Q: What does ML-r²SCAN give for a (001)-oriented surface of C4 K2 N4 Pt1 (Imma) (from the bulk band edges)?
A: The ionization energy is 6.05 eV.

Task: estimate the ML-r2SCAN+rVV10 result for the (011) surface of ZrNF (P21/c) (from the bulk band edges).
Answer: ionization energy 5.15 eV

Q: What does ML-r²SCAN give for a (011)-oriented surface of Ba2 O11 Sc1 Ta3 (Immm) (from the bulk band edges)?
A: The ionization energy is 6.28 eV.

Q: What does ML-HSE06 give for the (100) surface of Li3BiBr6 (C2) (from the bulk band edges)?
A: The ionization energy is 7.40 eV.

Q: What does ML-HSE06 give for a (001)-oriented surface of Al3 In1 Sb4 (I-42m) (from the bulk band edges)?
A: The ionization energy is 5.05 eV.

Task: estimate the ML-HSE06 result for a (10-1)-oriented surface of As1 Be2 P3 Sn2 (C2) (from the bulk band edges).
Answer: ionization energy 5.49 eV

Q: What does ML-HSE06 give for a (112)-oriented surface of I6 Rb2 Se1 (P4/mnc) (from the bulk band edges)?
A: The ionization energy is 6.33 eV.

Q: What does ML-HSE06 give for a (110)-oriented surface of Mn3 O4 Rb2 (C2/c) (from the bulk band edges)?
A: The ionization energy is 2.34 eV.

Task: estimate the ML-r²SCAN result for a (001)-oriented surface of Ga1 K1 Pt1 S4 (Imma) (from the bulk band edges).
Answer: ionization energy 3.53 eV

Q: What does ML-HSE06 give for a (010)-oriented surface of Bi1 Li3 S3 (P212121) (from the bulk band edges)?
A: The ionization energy is 6.17 eV.

Task: estimate the ML-HSE06 result for the (100) surface of Gd2Ti2O7 (Fd-3m) (from the bulk band edges).
Answer: ionization energy 7.06 eV

Task: estimate the ML-HSE06 result for a (100)-oriented surface of Cs1 O5 P1 Te1 (P-1) (from the bulk band edges).
Answer: ionization energy 6.45 eV

Q: What does ML-HSE06 give for the (10-1) surface of SrMoO4 (P21/c) (from the bulk band edges)?
A: The ionization energy is 8.59 eV.

Task: estimate the ML-HSE06 result for the (100) surface of ZnBe3Se4 (P-43m) (from the bulk band edges).
Answer: ionization energy 6.04 eV

Task: estimate the ML-HSE06 result for a (001)-oriented surface of As4 Ge2 Sr3 (C2/c) (from the bulk band edges).
Answer: ionization energy 4.28 eV

Q: What does ML-r2SCAN+rVV10 give for a (100)-oriented surface of H5C8N6F5 (Cmc21) (from the bulk band edges)?
A: The ionization energy is 6.84 eV.

Q: What does ML-HSE06 give for a (01-12)-oriented surface of Al1 Li1 O2 (R-3m) (from the bulk band edges)?
A: The ionization energy is 7.54 eV.

Task: estimate the ML-r2SCAN+rVV10 result for a (10-12)-oriented surface of Cd1 S1 (P6422) (from the bulk band edges).
Answer: ionization energy 6.21 eV

Q: What does ML-HSE06 give for a (010)-oriented surface of Hg2 Nb1 O6 Rh1 (P21/c) (from the bulk band edges)?
A: The ionization energy is 6.44 eV.

Task: estimate the ML-r²SCAN result for the (10-2) surface of La2Te4O15 (P-1) (from the bulk band edges).
Answer: ionization energy 7.43 eV

Q: What does ML-r²SCAN give for a (01-12)-oriented surface of Al2 Mg2 S5 (P-3m1) (from the bulk band edges)?
A: The ionization energy is 5.73 eV.

Task: estimate the ML-r²SCAN result for the (11-1) surface of KThF5 (C2/c) (from the bulk band edges).
Answer: ionization energy 8.78 eV

Q: What does ML-HSE06 give for a (010)-oriented surface of Sr1 Te4 Y2 (Cm) (from the bulk band edges)?
A: The ionization energy is 5.11 eV.

Task: estimate the ML-HSE06 result for a (111)-oriented surface of As1 F6 K1 Rb2 (Fm-3m) (from the bulk band edges).
Answer: ionization energy 5.18 eV